amorphous Ga0.9Si0.1O1.13N0.28 on monolayer WS2
functional: ML-r2SCAN with hybrid band edges
remark: a learned potential made the glass; this method failed a lab check
electron barrier: -0.08 eV